## LiSrP (space group Pnma), P on Li's site
ML-hybrid DFT (HSE06) results
remark: further charges may be stable
transition level above valence band (0/-1): 1.34 eV